Surrogate-model predictions

| Crystal | Method | Remark | Ideal work of separation [J/m2] |
|---|---|---|---|
| Pm-3m TiRu(100) on Pnma Ir3Si4(100) | estimated r²SCAN+rVV10 | - | 5.22 |
| Cd(0001) on TiSi(001) (FeB structure) | estimated r²SCAN+rVV10 | this method has passed no lab check, and failed one on pairs that react | 1.58 |